Predictions of a model fitted to DFT for materials that may not exist.

Formula & Symmetry & Theory & E$_{surf}$ [J m-2] \\
\hline
NH$_4$RbCd$_2$F$_6$(110) slab & Pmn2$_1$, no. 31 & ML-r2SCAN+rVV10 & 0.49 \\